Ca₁₈Mg₃Zn₂Bi [Imm2, no. 44] by ML-r2SCAN meta-GGA -> universal elastic anisotropy index 0.73
K5Bi6Te12 [R-3m] by ML-r2SCAN+rVV10 -> universal elastic anisotropy index 0.70
Y₅PSe₄ [I4/mmm, no. 139] by ML-r2SCAN+rVV10 -> universal elastic anisotropy index 1.80
Ba3Ga2Sb4 [C2/m] by ML-r2SCAN+rVV10 -> universal elastic anisotropy index 1.47